# ML estimates for real and hypothetical materials (not first-principles results)

Crystal & Symmetry & Functional & Remark & Result \\
\hline
Fd-3m LaRu2(111) on F-43m BP(111)B, fit 2 & - & ML-r2SCAN+rVV10 & this method failed a lab check & work of separation per unit area 3.30 J/m2 \\
C$_{9}$H$_{10}$O$_{2}$ & #4 & ML-r2SCAN meta-GGA & - & effective mass of holes 8.1 mₑ \\
Nb$_{2}$CoS$_{4}$ & #58 & ML-r2SCAN meta-GGA & - & shear modulus 70 GPa \\
AlGaN$_{2}$ (10-10) with a hafnium disilicide overlayer & - & ML-r2SCAN meta-GGA & - & interface energy 0.70 J/m2 \\